compound & symmetry & theory & remark & result \\
\hline
CaLaSe2F & P4/nmm & ML-r2SCAN+rVV10 & - & c$_V$(298 K) 0.332 J g⁻¹ K⁻¹ \\
Bi$_4$NdO$_8$ & P$\bar{1}$, no. 2 & ML-DD-r2SCANH with spin-orbit coupling & 4f levels left out & smallest vertical gap relative to the band gap E$_g$, both from DD-r2SCANH 0.087 eV \\